ML estimates for real and hypothetical materials (not calculations):

We ran ML-r2SCAN with HSE06's shift on amorphous Ni86Bi14 (at.%) (remark: a learned potential made the glass; this method failed a lab check) and found that its estimated optical band gap Eg from the Tauc plot is 2.79 eV. When a substitutional As impurity at the F site in AuBaSF (Cmme) is calculated with ML-HSE (remark: further charges may be stable), the (−/0) CTL above the VBM is 0.93 eV. When indium arsenide (110) [F-43m] on magnesium fluoride (101) [P42/mnm], lattice match 2 is calculated with ML-r2SCAN+rVV10 (remark: this method failed a lab check), the work per unit area to separate the interface into two free surfaces is 0.33 J/m2. We ran ML-r²SCAN on Cr at infinite dilution in In (Fd-3m) and found that its solution energy E_sol (elemental solute reference) is 1.10 eV. We ran ML-r²SCAN on cobalt beryllium silicide (CoBe2Si3) (I4cm) and found that its resistivity ρ at 300 K is 21.5 μΩ·cm. We ran ML-r2SCAN with HSE06 band edges on ZrCu5 on AlGaN2(10-10) (remark: this method failed a lab check) and found that its n-type Schottky barrier is 1.52 eV. When the (11-1) RbSCN surface (C2/c) (from the bulk band edges) is calculated with ML-r²SCAN, the E_vac − E_VBM is 5.82 eV. We ran ML-HSE06+SOC on the In0.25Ga0.75As0.25Sb0.75–CdSe0.625S0.375 heterointerface, strained to GaSb (110) (remark: this method failed a lab check) and found that its conduction band offset of CdS0.375Se0.625 with respect to In0.25Ga0.75As0.25Sb0.75 is -0.32 eV.